Surrogate-model predictions for real and hypothetical materials (not simulated directly):

When the (011̄8) surface plane of rhombohedral MgHf₂Rh₄Ni (R3̄m) is calculated with ML-DFT (r2SCAN), the WF is 4.34 eV.

We ran ML-r²SCAN+rVV10 on non-crystalline AlLaON (27.3 at.% Al, 14.7 at.% La, 48.2 at.% O and 9.9 at.% N) (remark: a learned potential made the glass) and found that its ρ is 4.51 g/cm^3.

We ran an ML model of a dielectric-dependent hybrid with spin–orbit coupling on the SrZr₀.₂₅Ti₀.₇₅O₃–BiInO₃ heterointerface, pseudomorphic on LaAlO₃(001) (remark: this method failed a lab check) and found that its valence band offset (first layer relative to the second layer) is -1.07 eV.

When monolayer h-BN on Pd(100) is calculated with ML-r²SCAN+rVV10, the unrelaxed interfacial cleavage energy is 0.62 J/m².

We ran ML-DFT (r2SCAN) on a PbZr electrode on amorphous Al₂O₃, interfacial oxygen 2 nm⁻² (remark: a learned potential made the glass) and found that its work of separation with slabs frozen at the interface geometry is 1.78 J/m².

We ran ML-r²SCAN+rVV10 with HSE06 band edges on hexagonal CuS(0001) on monoclinic SrGa₄O₇(110) (remark: this method failed a lab check) and found that its Schottky barrier height for electrons is 1.15 eV.

We ran an ML model of a dielectric-dependent hybrid with spin–orbit coupling on β-Al1.25In0.5Ga0.25O3/β-Al0.5Ga1.5O3 on β-Al1.25Ga0.75O3(−201) (remark: this method failed a lab check) and found that its conduction band offset (second layer relative to the first layer) is -0.13 eV.

We ran ML-r²SCAN with HSE06 band edges on a N(O) center in monoclinic Ge(SeO₃)₂ (P2₁/c) (at the allowed chemical potentials that minimize its formation energy) (remark: further charges may be stable) and found that its formation energy for E_F in the middle of the band gap is 3.82 eV.